Values estimated by a neural network for materials that may not exist (not calculations)

orthorhombic Ba2SrPt (Pnna) | ML-r²SCAN | predicted band gap with spin-orbit coupling 0.00 eV
monoclinic Ca3NpPu2N6 (C2/m) | ML-r2SCAN+rVV10 | width of hyperbolic range 0.000 eV